Estimated by a model fitted to DFT

estimated r2SCAN+rVV10 run on titanium disilicide (010) [Cmcm] on a TmMg(100) substrate finished: work of separation (WoS) = 3.3 J m⁻²
estimated r2SCAN+rVV10 run on Cmcm SrSn(010) on Pnma Nb2C(100) finished: work of separation (WoS) = 2.1 J m⁻²
estimated r2SCAN+rVV10 run on zirconium molybdate (001) on an indium nitride (11-20) substrate finished: work of separation (WoS) = 0.9 J m⁻²
estimated r2SCAN+rVV10 run on titanium diboride (10-11) on a RbSmSe2(0001) substrate (remark: this method failed a lab check: work of separation) finished: work of separation (WoS) = 0.4 J m⁻²
estimated r2SCAN+rVV10 run on Ni(111) on YTaO4(010) (M′-fergusonite structure) (remark: this method failed a lab check: a work of adhesion's change between two substrates) finished: interfacial cleavage energy = 1 J m⁻²
estimated r2SCAN+rVV10 run on cobalt disilicide (111) on a Cu3Al(001) substrate finished: work of separation (WoS) = 2.6 J m⁻²
estimated r2SCAN+rVV10 run on bismuth(0001) on a ruthenium(10-10) substrate finished: work of separation (WoS) = 2.2 J m⁻²
estimated r2SCAN+rVV10 run on zirconium disilicide (010) on a gold(100) substrate finished: work of separation (WoS) = 3 J m⁻²
estimated r2SCAN+rVV10 run on PdHg(101) on a nickel subsulfide (10-11) substrate finished: work of separation (WoS) = 1.4 J m⁻²
estimated r2SCAN+rVV10 run on platinum digermanide (010) on a Ru2Si(100) substrate finished: work of separation (WoS) = 3.6 J m⁻²
estimated r2SCAN+rVV10 run on indium(I) iodide (010) on a dysprosium chloride (021) substrate finished: work of separation (WoS) = 0.3 J m⁻²
estimated r2SCAN+rVV10 run on strontium fluoride (111) on a beryllium carbide (111) substrate finished: work of separation (WoS) = 0.6 J m⁻²
estimated r2SCAN+rVV10 run on Mg(0001) on CaWO4(112) (scheelite structure) (remark: this method failed a lab check: a work of adhesion's change between two substrates) finished: interfacial cleavage energy = 0.6 J m⁻²
estimated r2SCAN+rVV10 run on lanthanum antimonide (100) on a potassium bromide (100) substrate (remark: this method failed a lab check: work of separation) finished: work of separation (WoS) = 0.5 J m⁻²
estimated r2SCAN+rVV10 run on calcium molybdate (112) with a calcium(111) overlayer (remark: this method failed a lab check: a work of adhesion's change between two substrates) finished: interfacial cleavage energy = 1.5 J m⁻²
estimated r2SCAN+rVV10 run on I-43m Ca4Al6O13(100) on Pna21 ZnCl2(010) finished: work of separation (WoS) = 0.8 J m⁻²